We used a machine-learned model to estimate what the named method would give for every value below; these are not calculations or measurements. Some random noise has been added.

The ML-predicted DFT-HSE06 value of the binding energy E_b (neutral pair from neutral constituents, positive = bound) for N on O's site next to Sb on O's site in α-quartz SiO2 (P3221) is 1.4 eV.
Going by ML-predicted DFT-HSE06, the pair binding energy for neutral defects (energy cost of separating the pair) for the (Re_Si–Ta_Si) defect complex in zinc-blende SiGe (alloy with ordered site occupancy) should be 1.6 eV.
The neutral-interstitial binding energy obtained with ML-predicted DFT-HSE06 for the defect in diamond-cubic Ge made by adding a single Ti interstitial to a single SnV defect is about 2.38 eV.
ML-predicted DFT-HSE06 pair binding energy (> 0 is attractive) for neutral pair from neutral constituents for the complex formed by sodium at an interstitial site and a substitutional platinum atom in diamond cubic Si (Fd-3m): about 1.26 eV.
The ML-predicted DFT-r2SCAN prediction for the segregation energy (energy change on moving the dopant from inside the semiconductor to its most stable interface site) of interstitial Co at the Ge(110) face beneath a layer of AuCu (remark: an idealized interface) is about -1.0 eV.
We consider Nb2O5(111) (B-type pentoxide type) coated with Ga(010), with C at a dose of 1.3e15 cm^-2 at the boundary (remark: this method failed a lab check: a work of adhesion's change between two substrates), for which the ML-predicted r²SCAN+rVV10 interfacial work of separation is 0.69 J/m^2.
The ML-predicted DFT-r2SCAN value of the work of adhesion (energy per area to part the interface into relaxed surfaces, leaving the impurity where the energy is lower) for Pd(111) deposited over 13.9 atoms of Mn per square nanometre on PtCoO2(11-20) (delafossite type) (remark: not checked against measurements) is 3.7 J/m^2.
We consider an overlayer of Ta(110) on In2O3(110) (bixbyite structure) with C impurities at 4.1e14 cm⁻² at the buried interface (remark: not checked against measurements), for which the ML-predicted DFT-r2SCAN relaxed adhesion energy (work per area to split the interface, minimized over which surface keeps the impurity) is 2.79 J/m^2.
The ML-predicted DFT-HSE06 data give the binding energy (neutral defects, positive if bound) for a H–Al defect pair (H_{S}–Alᵢ) in zinc-blende ZnS as about 3.2 eV.
Q: What is the ML-predicted DFT-HSE06 capture energy (drop in energy on adding one neutral interstitial to the neutral cluster) for Pt at an interstitial site held at a vacancy whose nearest neighbours include one Ga in diamond cubic Si (Fd-3m)? A: 4.74 eV.
The relaxed adhesion energy (work per area to split the interface, minimized over which surface keeps the impurity) that ML-predicted DFT-r2SCAN assigns to a film of Ce(111) on TiSi2(111) (C54 structure) with 3.7e14 atoms/cm² of Mg at the interface (remark: not checked against measurements) is 2.5 J/m^2.
